# Output of a DFT surrogate for possibly hypothetical materials (not simulated directly)

* SrMn2Hg6Te2O11 [Cm]: ML-r²SCAN mean atomic volume 16.8 Å3/atom
* PdP2S8 [#118]: ML-r2SCAN+rVV10 mean atomic volume 25.1 Å3/atom
* Sr5Ga2Ge [#140]: ML-GGA-PBEsol mean atomic volume 32.9 Å3/atom
* Cu3Ag [#63]: ML-r²SCAN mean atomic volume 13.0 Å3/atom
* SiSn12GeO16 [#142]: ML-r²SCAN mean atomic volume 17.5 Å3/atom
* Na2Cr2O7 [#147]: ML-r2SCAN+rVV10 mean atomic volume 13.5 Å3/atom
* Mg2CoIrSb2 [Ibam]: ML-r²SCAN mean atomic volume 19.1 Å3/atom
* In7CrV8O32 [C2/m]: ML-HSE mean atomic volume 12.8 Å3/atom